Within ML-DFT (r2SCAN), CaGeN2 [Pmmn, no. 59] is found to have a DOS-weighted average phonon frequency ωav of 372 cm^-1. V2TiBaO8 [P-3m1, no. 164] was studied in ML-DFT (r2SCAN), where its DOS-weighted average phonon frequency ωav equals 379 cm^-1. Within ML-DFT (r2SCAN), SrTa2Sb2O9 [R32] is found to have a DOS-weighted average phonon frequency ωav of 332 cm^-1. Within ML-r²SCAN+rVV10, La5AgSe4S4 [P-42m, no. 111] is found to have a DOS-weighted average phonon frequency ωav of 144 cm^-1. Within ML-DFT (r2SCAN), MnSc3Se2 [Immm, no. 71] is found to have a DOS-weighted average phonon frequency ωav of 173 cm^-1. Within ML-DFT (r2SCAN), W2Mo3Ca6BaSe9O12 [P212121, no. 19] is found to have a DOS-weighted average phonon frequency ωav of 262 cm^-1. Within ML-DFT (r2SCAN), Ni2Al3Ge [Fd-3m] is found to have a DOS-weighted average phonon frequency ωav of 227 cm^-1. Mo3Ag2Co3Ba5P4 [P-62m, no. 189] was studied in ML-DFT (r2SCAN), where its DOS-weighted average phonon frequency ωav equals 157 cm^-1. Within ML-DFT (r2SCAN), Al2SrSiS6 [P1, no. 1] is found to have a DOS-weighted average phonon frequency ωav of 265 cm^-1. Within ML-r²SCAN+rVV10, LiBSe2 [I-42d] is found to have a DOS-weighted average phonon frequency ωav of 300 cm^-1. Within ML-DFT (r2SCAN), Cd2HgSe3 [Fdd2, no. 43] is found to have a DOS-weighted average phonon frequency ωav of 114 cm^-1. Within ML-DFT (r2SCAN), Al4Sr9Ca3S16F4 [P422, no. 89] is found to have a DOS-weighted average phonon frequency ωav of 208 cm^-1.